1L-WSi2N4 supported on TiC(100); ML-r²SCAN+rVV10 with HSE06 band edges (remark: this method failed a lab check); n-type Schottky barrier height: 1.4 eV
Sn3Ge5Se6S4 (C2); ML-r²SCAN+rVV10; average electron effective mass: 0.6 m0
a-DyYO3/GaN; ML-r²SCAN with hybrid band edges (remark: a learned potential made the glass; this method failed a lab check; 4f levels left out); electron injection barrier: 1.3 eV
Nb, dilute Mn solute; ML-r2SCAN; heat of solution with respect to the pure elemental solute: 0.2 eV
double perovskite Ba2O6SbSc, Sb and Sc on each other's sites, charge: 0; ML-r2SCAN; antisite pair formation energy (nearby sites): 1.7 eV
SrHf0.75Ti0.25O3/Ba0.5Pb0.5ZrO3 heterostructure, strained to Sr0.5Pb0.5HfO3 (001); an ML model of a dielectric-dependent hybrid + SOC (remark: this method failed a lab check); CBM of Ba0.5Pb0.5ZrO3 relative to SrHf0.75Ti0.25O3: 0.3 eV
LaYMgO4 (P212121), Y and Mg on each other's sites, charge: 0; ML-r2SCAN; antisite pair formation energy (nearby sites): 1.0 eV
C (P63/mmc), dilute Bi solute; ML-r²SCAN+rVV10; heat of solution with respect to the pure elemental solute: 7.6 eV
InAlAs (In fraction 0.5625)/GaAsP (P fraction 0.5625) heterostructure, strained to GaAs (001); ML-HSE06 + SOC (remark: this method failed a lab check); CBM of GaAs0.4375P0.5625 relative to In0.5625Al0.4375As: 0.2 eV
a-SnO1.71N0.19/4H-SiC; ML-r²SCAN with hybrid band edges (remark: a learned potential made the glass; this method failed a lab check); electron injection barrier: -1.8 eV
amorphous Te29As28Se18Sb13Ge12; ML-r²SCAN+D3 (remark: a learned potential made the glass); E_form: 0.0 eV per atom
LaAu3Si (I4mm), (103) surface; ML-r2SCAN; specific surface energy: 0.9 J/m²